Learned estimates of DFT results for possibly hypothetical materials (not calculations)

At the ML-r2SCAN level, YGaN [P4/nmm] shows an imaginary part of the interband dielectric function at 3 eV of 5.4.